orthorhombic SrBiZnVO6 (Pnma); ML-r2SCAN meta-GGA; compression modulus: 71 GPa
monoclinic WSO6 (P21/c); ML-r²SCAN+U; compression modulus: 40.7 GPa